ML estimates for real and hypothetical materials.

We ran ML-r2SCAN+rVV10 on a-(SiO$_{2}$)$_{0.69}$(P$_{2}$O$_{5}$)$_{0.149}$(SrO)$_{0.161}$ (remark: a learned potential made the glass) and found that its elastic modulus (E) is 55 GPa.
When Al0.4375Ga0.5625As/Al0.5625Ga0.4375As on GaAs(001) is calculated with ML-HSE06 with spin–orbit coupling (remark: this method failed a lab check), the hole barrier from Al$_{0.4375}$Ga$_{0.5625}$As into Al$_{0.5625}$Ga$_{0.4375}$As is 0.07 eV.